Ba on Te's site in HgCd3Te4 [I-42m] (in the growth that favours it most) was studied in ML-r2SCAN+rVV10 with HSE06 band edges (remark: further charges may be stable), where its formation energy with Fermi level in mid gap equals 2.55 eV.
Within ML-r2SCAN and r2SCAN+rVV10, LaZn3As3 [R-3] is found to have a static dielectric constant of 23.6.